Machine-learning estimates for known or invented materials (not calculations)

ML-r2SCAN+rVV10 run on amorphous Al71K18Fe11 oxynitride with 18% N (remark: a learned potential made the glass) finished: ρ = 3.06 g/cm³
ML-DFT (r2SCAN) run on SrGdMgRuO6 (space group Pc), (010) surface finished: ionisation energy = 5.36 eV
ML-HSE06+SOC run on Si/Ge₀.₂₅Si₀.₇₅ interface, coherently strained to (001)-oriented AlP₀.₇₅Sb₀.₂₅ (remark: this method failed a lab check) finished: conduction-band offset (Si₀.₇₅Ge₀.₂₅ minus Si) = 0.20 eV
ML-DFT (r2SCAN) run on glassy ZrYP (atomic ratio Zr:Y:P = 39:39:22) (remark: a learned potential made the glass; the modulus is about 15% above a fully relaxed glass's) finished: Young's modulus E = 77 GPa
ML-hybrid DFT (HSE06) run on OsCs₃F₇ (space group P4/mbm, #127) finished: estimated E_g = 2.29 eV
ML-DFT (r2SCAN) run on Hf₁₂O₂₃ (space group P1, #1) finished: m_e* = 5.4 m0
ML-DFT (r2SCAN) run on FrScC₂O₆ (space group Fmmm, #69) finished: ΔE_f = -2.21 eV per atom
ML-hybrid DFT (HSE06) run on Cs₂NO₃Br (space group Imm2, #44) finished: estimated E_g = 4.72 eV